Estimated by a model fitted to DFT

1. TaN (10-10) [P-6m2]/Er (10-10) [P6_3/mmc] interface: surrogate r²SCAN+rVV10 work of interfacial separation 3.6 J m-2
2. Zr2Ni (110) [I4/mcm]/TaC (100) [Fm-3m] interface: surrogate r²SCAN+rVV10 work of interfacial separation 3.1 J m-2
3. Nb3Ge (110) [Pm-3n]/InGaSb2 (100) [P-4m2] [zincblende (110)] interface: surrogate r²SCAN+rVV10 (remark: this method failed a lab check: work of separation) work of interfacial separation 3 J m-2
4. Pa (101) [I4/mmm]/BP (111)B [F-43m] interface: surrogate r²SCAN+rVV10 (remark: this method failed a lab check: work of separation) work of interfacial separation 3.5 J m-2
5. Nb3Ge (111) [Pm-3n]/Ta2C (01-11) [P-3m1] interface: surrogate r²SCAN+rVV10 work of interfacial separation 3.8 J m-2
6. PrB6 (111) [Pm-3m]/LaSe (100) [Fm-3m] interface: surrogate r²SCAN+rVV10 work of interfacial separation 1.2 J m-2
7. CoGa (110) [Pm-3m]/Bi2Al4O9 (100) [Pbam] interface: surrogate r²SCAN+rVV10 (remark: this method failed a lab check: work of separation) work of interfacial separation 0.5 J m-2
8. P6422 TaSi2(10-10) on Fd-3m ZnAl2O4(110): surrogate r²SCAN+rVV10 (remark: this method failed a lab check: work of separation) work of interfacial separation 2 J m-2
9. Be(0001) on WO3(010) (monoclinic tungsten trioxide structure): surrogate r²SCAN+rVV10 (remark: this method failed a lab check: a work of adhesion's change between two substrates) work of separation (WoS) 1.6 J m-2
10. TmIn3 (110) [Pm-3m]/Re (0001) [P6_3/mmc] interface: surrogate r²SCAN+rVV10 work of interfacial separation 2.9 J m-2
11. ScSi (010) [Cmcm]/RbLuS2 (10-14) [R-3m] interface: surrogate r²SCAN+rVV10 (remark: this method failed a lab check: work of separation) work of interfacial separation 1 J m-2
12. Nb (110) [Im-3m]/InVO4 (010) [Cmcm] interface: surrogate r²SCAN+rVV10 (remark: this method failed a lab check: work of separation) work of interfacial separation 2.9 J m-2
13. Ti (0001)/B2O3 (01−11): surrogate r²SCAN+rVV10 (remark: this method failed a lab check: a work of adhesion's change between two substrates) work of separation (WoS) 1.4 J m-2
14. Pm-3m TaIr3(100) on Pnma Ru4Si3(001): surrogate r²SCAN+rVV10 work of interfacial separation 5 J m-2
15. Ni2Ge (001) [Pnma]/LuMg (110) [Pm-3m] interface: surrogate r²SCAN+rVV10 work of interfacial separation 4.1 J m-2
16. RuAl2 (001) [Fddd]/Ca2Si (001) [Pnma] interface: surrogate r²SCAN+rVV10 work of interfacial separation 1.8 J m-2